# Learned estimates of DFT results (not simulated directly)

## trigonal TiBa3Ge2O9 (P-3m1)
ML-DFT-r2SCAN results
remark: without LO-TO splitting
highest optical phonon frequency at Γ: 726 cm^-1

## hexagonal Zr6HoCsO11 (P63/mmc)
ML-DFT-r2SCAN results
remark: without LO-TO splitting
highest optical phonon frequency at Γ: 679 cm^-1

## trigonal La2AuInO4 (P-3m1)
ML-DFT-r2SCAN results
remark: without LO-TO splitting
highest optical phonon frequency at Γ: 594 cm^-1

## monoclinic Al3Li2Se2S3 (Cc)
ML-DFT-r2SCAN results
remark: without LO-TO splitting
highest optical phonon frequency at Γ: 480 cm^-1

## KLuSe2 (R-3m)
ML-DFT-r2SCAN results
remark: without LO-TO splitting
highest optical phonon frequency at Γ: 187 cm^-1

## rhombohedral K10La5As10IrPb6 (R3m)
ML-r2SCAN+rVV10 results
remark: without LO-TO splitting
highest optical phonon frequency at Γ: 195 cm^-1

## orthorhombic Cr2Ge2O7 (Pna21)
ML-r2SCAN+U results
remark: without LO-TO splitting
highest optical phonon frequency at Γ: 892 cm^-1

## tetragonal TaY2O5 (P42/m)
ML-DFT-r2SCAN results
remark: without LO-TO splitting
highest optical phonon frequency at Γ: 782 cm^-1

## orthorhombic CdO3 (Aea2)
ML-DFT-r2SCAN results
remark: without LO-TO splitting
highest optical phonon frequency at Γ: 995 cm^-1

## orthorhombic Th2CuN3 (Immm)
ML-DFT-r2SCAN results
remark: without LO-TO splitting
highest optical phonon frequency at Γ: 621 cm^-1

## cubic Ir2CuS4 (Fd-3m)
ML-DFT-r2SCAN results
remark: without LO-TO splitting
highest optical phonon frequency at Γ: 403 cm^-1

## triclinic Cu14MnBa7Si7Te7S22 (P1)
ML-DFT-r2SCAN results
remark: without LO-TO splitting
highest optical phonon frequency at Γ: 548 cm^-1

## monoclinic V3RhS8 (C2)
ML-r2SCAN+rVV10 results
remark: without LO-TO splitting
highest optical phonon frequency at Γ: 464 cm^-1

## Fe2W2O9 (Cmc21)
ML-PBEsol+U results
remark: without LO-TO splitting
highest optical phonon frequency at Γ: 981 cm^-1

## monoclinic V2MgCaO4 (C2)
ML-r2SCAN+U results
remark: without LO-TO splitting
highest optical phonon frequency at Γ: 554 cm^-1

## Li3VO4 (Pmn21)
ML-DFT-r2SCAN results
remark: without LO-TO splitting
highest optical phonon frequency at Γ: 857 cm^-1